These calculated values have been blurred a little, so none is exact

monoclinic HfO2 in P2_1/c, complex of substitutional Zr on the Hf site and substitutional C on the O site by approximate hybrid DFT (HSE06) -> pair binding energy ((C(O)–Zr(Hf))⁺¹ formed from C(O)⁺¹ + Zr(Hf)⁰, isolated defects minus complex) 0.14 eV
4H-SiC, complex of substitutional O on the C site and substitutional O on the C site by approximate hybrid DFT (HSE06) -> pair binding energy ((O(C)–O(C))⁻¹ formed from O(C)⁰ + O(C)⁰ + e⁻, isolated defects minus complex) 1.28 eV
α-Al2O3, complex of substitutional Zn on the Al site and substitutional Zn on the Al site by approximate hybrid DFT (HSE06) -> pair binding energy ((Zn(Al)–Zn(Al))⁺² formed from Zn(Al)⁺¹ + Zn(Al)⁺¹, isolated defects minus complex) 0.04 eV